Properties predicted by machine learning for materials that may not exist (not calculations)

Task: estimate the ML-r²SCAN result for Ba5CrRh2O11 in Pnma, no. 62.
Answer: predicted smallest valence-to-conduction band separation at the same k-point 0.31 eV

Task: estimate the ML-r²SCAN result for Ga2Mo3O12 in Aem2, no. 39.
Answer: predicted smallest valence-to-conduction band separation at the same k-point 3.95 eV

Q: What does ML-HSE06 give for K2La2ZrO6 in Cmcm, no. 63?
A: The predicted smallest valence-to-conduction band separation at the same k-point is 4.99 eV.

Task: estimate the ML-r2SCAN+rVV10 result for CoOs(NH3)6(FCN)6 in P-1, no. 2.
Answer: predicted smallest valence-to-conduction band separation at the same k-point 1.31 eV

Task: estimate the ML-r2SCAN+rVV10 result for AgY2O2(PO4) in Pna21, no. 33.
Answer: predicted smallest valence-to-conduction band separation at the same k-point 3.18 eV

Q: What does ML-HSE06 give for Cs3FeF7 in P4/mbm?
A: The predicted smallest valence-to-conduction band separation at the same k-point is 1.68 eV.

Q: What does ML-r²SCAN give for ZnTeO4 in P-62m, no. 189?
A: The predicted smallest valence-to-conduction band separation at the same k-point is 1.38 eV.

Q: What does ML-r²SCAN give for NdAlTi2O7 in P21/c, no. 14 (remark: 4f levels left out)?
A: The predicted smallest valence-to-conduction band separation at the same k-point is 3.35 eV.

Q: What does ML-r2SCAN+U give for TlMg2OsO6 in Cc, no. 9?
A: The predicted smallest valence-to-conduction band separation at the same k-point is 0.73 eV.

Q: What does ML-HSE06 give for KInCl2 in P4/mmm?
A: The predicted smallest valence-to-conduction band separation at the same k-point is 2.24 eV.

Task: estimate the ML-r2SCAN+rVV10 result for Rb3AgCd2Br8 in P-3.
Answer: predicted smallest valence-to-conduction band separation at the same k-point 2.64 eV

Task: estimate the ML-HSE06 result for Mg4Al6WO16 in I-4.
Answer: predicted smallest valence-to-conduction band separation at the same k-point 5.27 eV

Task: estimate the ML-HSE06 result for Na14BiTcSi4O20 in Cc, no. 9.
Answer: predicted smallest valence-to-conduction band separation at the same k-point 2.68 eV

Q: What does ML-HSE06 give for K3YSb2Se6 in C2/m, no. 12?
A: The predicted smallest valence-to-conduction band separation at the same k-point is 2.19 eV.

Q: What does ML-HSE06 give for Ga5P3Te3 in Pmm2, no. 25?
A: The predicted smallest valence-to-conduction band separation at the same k-point is 0.66 eV.

Task: estimate the ML-HSE06+D3 result for PtFe2GeS6 in P-1, no. 2.
Answer: predicted smallest valence-to-conduction band separation at the same k-point 1.67 eV